Properties predicted by machine learning for real and hypothetical materials:

Task: estimate the ML-r²SCAN with HSE06 band edges result for a substitutional Si impurity at the Ga site (SiGa) in GaMg₂N₄P (space group Pmn2₁) (optimal growth conditions for forming the defect) (remark: further charges may be stable).
Answer: defect formation enthalpy with the Fermi energy at midgap 0.5 eV

Q: What does ML-r²SCAN+rVV10 with HSE06 band edges give for a substitutional Si impurity at the Al site (SiAl) in AlCu₂InTe₄ (space group I4̄) (remark: further charges may be stable)?
A: The (0/-) thermodynamic transition level above the valence band edge is 1.2 eV.

Q: What does ML-r²SCAN give for Be3Cu3Si7HgN14 (space group R3m) (at 300 K)?
A: The phonon thermal conductivity of the isotopically pure crystal is 15 W m-1 K-1.

Task: estimate the ML-HSE06 result for a substitutional Y impurity at the Li site (YLi) in Li₂O₂Pd (space group Immm) (remark: further charges may be stable).
Answer: (+/0) thermodynamic transition level above the valence band edge 2.2 eV

Task: estimate the ML-r²SCAN result for Nb₂O₁₀Sr₅ (010) (space group Cmc2₁) (from the bulk band edges).
Answer: valence band maximum below the vacuum level 4.4 eV

Task: estimate the ML-r²SCAN result for F₈Ge₂Zr (010) (space group C2/m) (from the bulk band edges).
Answer: valence band maximum below the vacuum level 7.4 eV

Task: estimate the ML-r²SCAN result for Ba₆Ga₈Sr₃Zn₂ (space group P3̄).
Answer: estimated bandgap 0.0 eV

Q: What does ML-r²SCAN give for Fe₃Na₂Sb (space group R3̄m)?
A: The bulk modulus is 54 GPa.